Calculated results with some random noise added

Task: estimate the approximate HSE06 result for the N-on-O substitution adjacent to substitutional Al on the Ge site in alpha-quartz GeO2.
Answer: binding energy (Fermi level at mid-gap) 0.11 eV

Task: estimate the approximate HSE06 result for the 1NN complex of the La_Zr substitutional defect with a vacancy left by a missing O atom in HfZrO4 in Pc (an ordered alloy).
Answer: reaction energy gain for La_Zr(-1) + v_O(+1) → La_Zr–v_O(0) 1.09 eV

Q: What does approximate HSE06 give for the Na_Sn substitutional defect in the first coordination shell of the In-on-Sn substitution in litharge-type SnO?
A: The binding energy (positive if they attract) (In_Sn(-1) + Na_Sn(-1) + 2 h⁺ → In_Sn–Na_Sn(0)) is 0.28 eV.

Q: What does approximate HSE06 give for a complex of one F atom in an interstitial position and one B atom in place of a host Ga atom at nearest-neighbour separation in wurtzite GaN in P63mc (remark: B_Ga–F_i can rearrange into a lower defect; F_i can rearrange into a lower defect)?
A: The binding energy evaluated at the conduction band's bottom is -0.03 eV.

Task: estimate the approximate HSE06 result for Si occupying one C site paired with the Ga-on-Si substitution at nearest-neighbour distance in 4H-SiC (remark: Ga_Si–Si_C(+1) can rearrange into a lower defect; Ga_Si–Si_C can rearrange into a lower defect).
Answer: association energy for Ga_Si(0) + Si_C(+1) → Ga_Si–Si_C(+1) 1.53 eV

Q: What does approximate HSE06 give for the Al-on-C substitution adjacent to B at a site normally held by C in cubic diamond (C)?
A: The complex binding energy for total charge -2 is -2.83 eV.

Task: estimate the approximate HSE06 result for Be on B's site next to a vacancy of N in h-BN in P63/mmc.
Answer: binding energy (Fermi level at the conduction band's bottom) 0.55 eV

Task: estimate the approximate HSE06 result for one S atom in place of a host Si atom next to Al substituting for Si in diamond cubic Si in Fd-3m.
Answer: association energy for Al_Si(-1) + S_Si(+2) → Al_Si–S_Si(+1) 1.14 eV

Q: What does approximate HSE06 give for Hf occupying one Al site and one N atom in place of a host O atom side by side in theta-Al2O3?
A: The energy lowering upon pairing, Hf_Al(+1) + N_O(-1) → Hf_Al–N_O(0) is 0.74 eV.

Q: What does approximate HSE06 give for F at a site normally held by O and a single Y atom replacing Ti side by side in anatase TiO2?
A: The binding energy with the Fermi level at the conduction band's bottom is 0.86 eV.

Task: estimate the approximate HSE06 result for a Sb_Sn substitution paired with a Zn atom occupying a Sn site in rutile SnO2 in P42/mnm.
Answer: neutral binding energy 2.71 eV

Q: What does approximate HSE06 give for As substituting for Ge paired with a F_i interstitial in germanium?
A: The neutral-state association energy is 1.1 eV.

Q: What does approximate HSE06 give for the Ba-on-Hf substitution next to the Ta_Hf substitutional defect in monoclinic HfO2 (remark: the host may rearrange around Ba_Hf–Ta_Hf(+2); a lower state of Ba_Hf–Ta_Hf(+2) may be missing; the host may rearrange around Ba_Hf(+1); a lower state of Ba_Hf(+1) may be missing)?
A: The energy released by the reaction Ba_Hf(+1) + Ta_Hf(+1) → Ba_Hf–Ta_Hf(+2) is 0.41 eV.

Q: What does approximate HSE06 give for rhenium substituting for tungsten beside a carbon atom occupying a sulfur site in tungstenite (WS2) in P63/mmc (remark: the donor level of Re_W is probably too deep)?
A: The binding energy (positive if they attract) (C_S(-1) + Re_W(0) → C_S–Re_W(-1)) is 0.86 eV.

Q: What does approximate HSE06 give for a nearest-neighbor pair of the In vacancy and Sn in place of one In atom in In0.5Ga0.5As, with In and Ga in alternate (001) planes (the real alloy is mostly random) (remark: Sn_In–v_In can rearrange into a lower defect; v_In can rearrange into a lower defect)?
A: The binding energy (positive if they attract) (Sn_In(+1) + v_In(-1) → Sn_In–v_In(0)) is 0.52 eV.

Task: estimate the approximate HSE06 result for Ca on Y's site next to Ca on Y's site in cubic Y2O3 in Ia-3.
Answer: binding energy in the neutral charge state 0.85 eV

Q: What does approximate HSE06 give for F at an interstitial site as a nearest neighbour of N occupying one O site in α-quartz SiO2 (remark: N_O–F_i can rearrange into a lower defect; F_i can rearrange into a lower defect)?
A: The binding energy (positive if they attract) (N_O(0) + F_i(0) → N_O–F_i(0)) is 2.2 eV.

Q: What does approximate HSE06 give for Zn at a Ga site next to Zn in place of one Ga atom in crystalline InGaZnO4, with Ga and Zn ordered in rows?
A: The binding energy (positive if they attract) (Zn_Ga(0) + Zn_Ga(0) → Zn_Ga–Zn_Ga(0)) is -0.17 eV.

Task: estimate the approximate HSE06 result for a nearest-neighbor pair of F in place of one O atom and substitutional Cl on the O sublattice in B4 ZnO.
Answer: fixed-charge binding energy (q = +2) -0.75 eV

Task: estimate the approximate HSE06 result for the nearest-neighbour pair of substitutional N on the O site and Sr substituting for La in rhombohedral LaAlO3.
Answer: pair binding energy for a Fermi level at the conduction band's bottom 0.24 eV

Task: estimate the approximate HSE06 result for Be substituting for Al paired with the Al vacancy in zinc-blende AlAs in F-43m (remark: Be_Al–v_Al can rearrange into a lower defect; v_Al can rearrange into a lower defect).
Answer: binding energy (positive if they attract) (Be_Al(-1) + v_Al(-3) → Be_Al–v_Al(-4)) -1.28 eV

Task: estimate the approximate HSE06 result for F on O's site next to a vacancy of O in ZrSiO4 in I41/amd.
Answer: fixed-charge binding energy for F_O(+1) + v_O(0) → F_O–v_O(+1) -0.03 eV

Task: estimate the approximate HSE06 result for Sc occupying one Al site immediately neighbouring a single B atom replacing Al in wurtzite AlN in P63mc.
Answer: binding energy of the 0 complex -0.25 eV

Q: What does approximate HSE06 give for C substituting for As directly beside the Si-on-As substitution in cubic BAs in F-43m?
A: The binding energy (positive if they attract) (Fermi level at the conduction band's bottom) is -0.86 eV.